# ML estimates for known or invented materials

ML-HSE06 + SOC gives the In0.4375Al0.5625As/In0.5Al0.375Ga0.125As heterojunction on GaSb(001) (remark: this method failed a lab check) a barrier height for holes going from the first layer to the second layer of -0.08 eV.
ML-HSE06 + SOC gives the ZnS0.0625Se0.9375/Si0.8125Ge0.0625Sn0.125 heterojunction on Hg0.4375Mg0.5625S(110) (remark: this method failed a lab check) a barrier height for holes going from the first layer to the second layer of -1.15 eV.
ML-HSE06 + SOC gives the In0.5625Al0.4375As0.375Sb0.625/GaSb heterojunction on Al0.3125Ga0.6875Sb(001) (remark: this method failed a lab check) a barrier height for holes going from the first layer to the second layer of -0.33 eV.
ML-HSE06 + SOC gives Si0.3125Ge0.6875/Si0.28125Ge0.71875 on Si0.75Ge0.25(110) (remark: this method failed a lab check) a barrier height for holes going from the first layer to the second layer of -0.03 eV.
ML-HSE06 + SOC gives the AlP0.375Sb0.625/InAs heterojunction on InP(001) (remark: this method failed a lab check) a barrier height for holes going from the first layer to the second layer of -0.11 eV.
ML-HSE06 + SOC predicts that the GaP0.4375Sb0.5625/In0.5625Ga0.4375As heterojunction on GaSb(001) (remark: this method failed a lab check) has a barrier height for holes going from the first layer to the second layer of 0.28 eV.
ML-HSE06 + SOC predicts that CdSe/In0.8125Ga0.1875As0.5P0.5 on Zn0.4375Cd0.5625Se(001) (remark: this method failed a lab check) has a barrier height for holes going from the first layer to the second layer of -0.51 eV.
ML-HSE06 + SOC predicts that the In0.9375Ga0.0625As/In0.6875Al0.3125As heterojunction on InAs(001) (remark: this method failed a lab check) has a barrier height for holes going from the first layer to the second layer of 0.07 eV.
ML-HSE06 + SOC predicts that In0.3125Al0.6875As0.5625Sb0.4375/Al0.875Ga0.125Sb on InP(001) (remark: this method failed a lab check) has a barrier height for holes going from the first layer to the second layer of -0.35 eV.
ML-HSE06 + SOC gives the Al0.25Ga0.75As0.5625P0.1875Sb0.25/AlAs heterojunction on GaAs(001) (remark: this method failed a lab check) a barrier height for holes going from the first layer to the second layer of 0.78 eV.
ML-HSE06 + SOC gives the InAs0.125P0.875/In0.5Al0.25Ga0.25As0.9375Sb0.0625 heterojunction on InAs(001) (remark: this method failed a lab check) a barrier height for holes going from the first layer to the second layer of -0.28 eV.
ML-HSE06 + SOC gives Si0.5Ge0.5/Hg0.4375Zn0.4375Cd0.125S on Si0.75Ge0.25(110) (remark: this method failed a lab check) a barrier height for holes going from the first layer to the second layer of 1.09 eV.